Surrogate-model predictions

According to ML-HSE06, the first-neighbour pair formed by one Mg atom in place of a host Si atom and Ti on the C sublattice in 4H-SiC (space group P63mc) has a binding energy evaluated at mid-gap of 1.22 eV.